Task: estimate the ML-r²SCAN result for tetragonal AuLa5Ni2 (I4/mcm).
Answer: enthalpy of formation -0.37 eV per atom

Q: What does ML-r²SCAN give for the (001) monoclinic Au2Ni8Tl surface (C2/m)?
A: The electron work function is 4.39 eV.

Q: What does ML-r²SCAN give for non-crystalline Si0.68Sr0.23Sc0.09O1.031N0.463 (remark: a learned potential made the glass)?
A: The estimated gap with tail states is 3.34 eV.

Task: estimate the ML-r2SCAN+rVV10 with HSE06 band edges result for a ZrN(100) contact to single-layer GaSe (remark: this method failed a lab check).
Answer: n-SBH 0.47 eV

Q: What does ML-r²SCAN give for non-crystalline 42.3Ta2O5·33.8MgO·11.5La2O3·12.3SiO2 (remark: a learned potential made the glass)?
A: The estimated gap with tail states is 3.88 eV.

Q: What does ML-r²SCAN give for the GaSb(001)/Ca3Au interface?
A: The specific interfacial energy is -1.51 J/m².

Task: estimate the ML-r²SCAN result for monoclinic Mn2N4W (C2/c).
Answer: bulk modulus K 149 GPa

Q: What does ML-r²SCAN give for ScHf2NiIr2Al3 (Amm2)?
A: The shear modulus is 59 GPa.

Q: What does ML-DD-RSH-CAM give for Ge-site Sb (Sb(Ge)) in orthopyroxene GeMgO3 (remark: further charges may be stable)?
A: The (0/+) thermodynamic transition level above the valence band edge is 5.25 eV.

Q: What does ML-r²SCAN give for tetragonal Ag3La5 (I4/mcm)?
A: The bulk modulus K is 41.8 GPa.

Task: estimate the ML-r²SCAN result for InPdS3 (P-42c) (remark: without LO-TO splitting).
Answer: top zone-centre optical mode 370 1/cm

Q: What does ML-r2SCAN and HSE06 give for cubic CuGaS8Sc4 (F-43m)?
A: The ion-clamped dielectric constant is 6.76.